Predictions of a model fitted to DFT for possibly hypothetical materials (not simulated directly).

At the ML-r2SCAN+rVV10 and r2SCAN level, In$_7$Te$_{10}$ (R32) shows a maximum longitudinal piezoelectric voltage coefficient g$_{33}$* of 27 mV m/N.
At the ML-DFT-r2SCAN level, BaLa$_6$Si$_3$Sc$_6$O$_{24}$F$_2$ (P3m1) shows a maximum longitudinal piezoelectric voltage coefficient g$_{33}$* of 25 mV m/N.
According to ML-DFT-r2SCAN, SrGeN$_2$ (I$\bar{4}$2d) has a maximum longitudinal piezoelectric voltage coefficient g$_{33}$* of 118 mV m/N.
According to ML-DFT-r2SCAN, Ti$_2$RuNiSb$_2$ (I$\bar{4}$2d) has a maximum longitudinal piezoelectric voltage coefficient g$_{33}$* of 34 mV m/N.
According to ML-DFT-r2SCAN, Sc2Bi4O9 (C2) has a maximum longitudinal piezoelectric voltage coefficient g$_{33}$* of 56 mV m/N.
At the ML-r2SCAN+rVV10 and r2SCAN level, Ca$_2$MgSbAs (Cmc2$_1$) shows a maximum longitudinal piezoelectric voltage coefficient g$_{33}$* of 49 mV m/N.
According to ML-r2SCAN+rVV10 and r2SCAN, TmLiTe$_2$ (P2$_1$2$_1$2$_1$) has a maximum longitudinal piezoelectric voltage coefficient g$_{33}$* of 15 mV m/N.
At the ML-DFT-r2SCAN level, Y$_3$WO$_6$(BO$_3$) (P6$_3$) shows a maximum longitudinal piezoelectric voltage coefficient g$_{33}$* of 36 mV m/N.
According to ML-DFT-r2SCAN, La$_3$WO$_6$(BO$_3$) (P6$_3$) has a maximum longitudinal piezoelectric voltage coefficient g$_{33}$* of 35 mV m/N.
According to ML-DFT-r2SCAN, BaBi$_6$Si$_3$B$_6$O$_{24}$F$_2$ (P3m1) has a maximum longitudinal piezoelectric voltage coefficient g$_{33}$* of 37 mV m/N.
According to ML-DFT-r2SCAN, Na2MgSi (P-43m) has a maximum longitudinal piezoelectric voltage coefficient g$_{33}$* of 12 mV m/N.
According to ML-r2SCAN and HSE06, MgCa3Cu2O6 (Cm) has a maximum longitudinal piezoelectric voltage coefficient g$_{33}$* of 18 mV m/N.